Estimates from a network trained on simulations for known or invented materials (not calculations)

1. C10H12O2 (P-1): ML-r²SCAN+rVV10 shifted to the HSE06 gap Abbe coefficient 29.7